ML-r2SCAN gives the (010) surface of Ag2SrSnSe4 (Pmn21) an ionization potential (IP) of 5.53 eV.

ML-r²SCAN+rVV10, quasi-harmonic to first order gives lanthanum chromium telluride (La2CrTe) (Cmcm, No. 63) a mean linear thermal expansion coefficient at 300 K from r2SCAN of 12.6 10⁻⁶/K.

ML-r²SCAN with HSE06's shift predicts that Co-Ga-As-Se glass (24 at.% Ga, 21 at.% As and 10 at.% Se, balance Co) (remark: a learned potential made the glass; this method failed a lab check) has a predicted optical gap E_opt from Tauc extrapolation of 2.23 eV.

ML-r2SCAN predicts that Mg2IrPd6 intermetallic (C2/m, No. 12) has a plasma frequency of 3.61 eV.

ML-r²SCAN+rVV10 predicts that hafnium tantalum titanium oxide glass (Ta/(Hf+Ta+Ti) = 0.26, Ti/(Hf+Ta+Ti) = 0.13) (remark: a learned potential made the glass) has an energy of formation from the elements of -3.48 eV/atom.

ML-r2SCAN gives Rh-doped hcp-Co at 750 K a free energy of grain boundary segregation of -0.18 eV.

ML-r²SCAN+rVV10 predicts that P and Te on each other's sites in P3Te2S (P-3m1) (charge: 0) has a ΔE for site exchange of a nearby atom pair of 0.50 eV.

ML-r2SCAN predicts that MgEr/AlN(000-1) has an interfacial energy of 1.03 J/m^2.

ML-r²SCAN+rVV10 with HSE06 band edges predicts that Os(0001) in contact with fluorite-structured BaF2(111) has a φBn of 3.66 eV.

ML-r²SCAN with HSE06 band edges predicts that the V_O defect in barium gallium tantalum oxide (Ba2GaTaO6) (I4/m, No. 87) (remark: further charges may be stable) has a (0/-1) CTL above the VBM of 4.61 eV.

ML-r²SCAN+rVV10 gives Rh(001) in contact with Si-terminated FeSi-structured CoSi(111) (remark: this method failed a lab check) a work of separation of 4.65 J/m^2.

ML-r²SCAN+rVV10 gives the (010) surface plane of barium hafnium sulfide (Ba2HfS4) (Cmmm, No. 65) a surface energy per unit area of 0.42 J/m^2.

ML-r2SCAN gives Ba16Sr8Ca6Ga3 intermetallic (R3m, No. 160) a formation energy per atom of -0.07 eV/atom.

an ML model of a dielectric-dependent hybrid + SOC predicts that KNbO3/YGaO3 on KNbO3(001) (remark: this method failed a lab check) has a conduction band step from KNbO3 to YGaO3 of 2.48 eV.

ML-r²SCAN with HSE06 band edges gives the N_O defect in CaGeO3 (Pnma, No. 62) (optimal growth conditions for forming the defect) (remark: further charges may be stable) a defect formation energy with EF halfway between the VBM and CBM of 3.16 eV.

ML-r2SCAN gives rubidium thallium neptunium oxide (Rb2Tl3NpO6) (C2/m, No. 12) a CBM effective mass of 10.9 mₑ.

ML-r²SCAN+rVV10 with HSE06 band edges gives a film of R-3c RhF3(11-20) on I41/amd TbPO4(110) (remark: 4f levels left out) a valence band step from TbPO4 to RhF3 of 0.74 eV.

ML-r²SCAN with hybrid band edges gives 4H-SiC covered by a-Y0.8Ga0.2O1.5 (remark: a learned potential made the glass; this method failed a lab check) an electron tunneling barrier of -0.09 eV.

ML-r2SCAN predicts that a dilute Ba solute in Nb (Im-3m) has a solution enthalpy referenced to the pure solute element of 4.03 eV.

ML-r²SCAN+rVV10 gives R-3m HgIn(10-14) grown on P-3c1 Mg4Nb2O9(0001) (remark: this method failed a lab check) a work of separation of 0.70 J/m^2.

ML-r²SCAN+rVV10 predicts that magnesium tantalum oxide glass (Ta/(Mg+Ta) = 0.3) (remark: a learned potential made the glass) has a tensile modulus of 121 GPa.

ML-r²SCAN+rVV10 gives Pm-3n W(110) grown on Pnma Co2Si(100) (remark: this method failed a lab check) a work of separation of 6.35 J/m^2.

ML-r2SCAN gives the V_Al^{0} defect in ZrTaAl7Co7 intermetallic (R3m, No. 160) (Al-rich limit) an E_form of 2.59 eV.

ML-r2SCAN predicts that TcCu on an a-HfO2 substrate (remark: a learned potential made the glass) has a W_sep (unrelaxed) of 1.64 J/m^2.

ML-r2SCAN predicts that NbSiON glass (29.8 at.% Nb, 4.1 at.% Si, 33.1 at.% O and 33.1 at.% N) (remark: a learned potential made the glass) has a static dielectric constant of 28.4.

ML-r2SCAN predicts that a dilute Ir dopant in Hf (P63/mmc, No. 194) has a solution enthalpy referenced to the pure solute element of -0.38 eV.

ML-r²SCAN+rVV10 with HSE06 band edges predicts that Pbcn CaB2O4(001) on Fd-3m Ge(111) has a valence band step from Ge to CaB2O4 of -3.91 eV.

ML-r2SCAN gives Se-doped hcp-Co at 550 K a free energy of grain boundary segregation of -0.72 eV.

ML-r2SCAN predicts that Y3Mo on an a-Al2O3 substrate (remark: a learned potential made the glass) has a W_sep (unrelaxed) of 3.57 J/m^2.

ML-r²SCAN+rVV10 with HSE06 band edges predicts that a film of F-43m GaP(110) on F-43m InP(110) has a valence band step from InP to GaP of 0.04 eV.

ML-r2SCAN predicts that scandium niobium oxide (ScNbO3) (P-3m1, No. 164) has a predicted band-gap energy of 0.96 eV.

ML-r2SCAN gives the (30-31) surface plane of GdCo2Zn3 intermetallic (P6/mmm, No. 191) a surface energy per unit area of 1.50 J/m^2.